# Machine-learning estimates for known or invented materials

With ML-r2SCAN meta-GGA, we obtain for the Ge–Cu antisite pair in orthorhombic CuGeO3 (Pnma, no. 62) (charge: 0) a defect formation energy E_form of a closely spaced antisite pair of 2.53 eV.
With ML-r2SCAN meta-GGA, we obtain for Zr and B on each other's sites in Zr2InB2 (Cmmm) (charge: 0) a defect formation energy E_form of a closely spaced antisite pair of 5.64 eV.
With ML-r2SCAN meta-GGA, we obtain for Fe and Zr on each other's sites in ScZrFe2Si2C (Cm) (charge: 0) a defect formation energy E_form of a closely spaced antisite pair of 3.12 eV.
With ML-r2SCAN meta-GGA, we obtain for the Cu–Ge antisite pair in hexagonal LaCuGe (P6_3/mmc, no. 194) (charge: 0) a defect formation energy E_form of a closely spaced antisite pair of 0.97 eV.
Calculations on Cu and Ge on each other's sites in Cu2Ge (P-62m) (charge: 0) with ML-r2SCAN meta-GGA yield a defect formation energy E_form of a closely spaced antisite pair of 0.52 eV.
Calculations on P and Mo on each other's sites in Mo2P (P4/nmm) (charge: 0) with ML-r2SCAN meta-GGA yield a defect formation energy E_form of a closely spaced antisite pair of 3.58 eV.
Calculations on the Ba–Y antisite pair in orthorhombic Y2Ba2O5 (Pna2_1, no. 33) (charge: 0) with ML-r2SCAN meta-GGA yield a defect formation energy E_form of a closely spaced antisite pair of 1.47 eV.
With ML-r2SCAN+rVV10, we obtain for the S–Ag antisite pair in tetragonal ordered In2.5Ga2.5AgS8 (P-4, no. 81) (charge: 0) a defect formation energy E_form of a closely spaced antisite pair of 2.48 eV.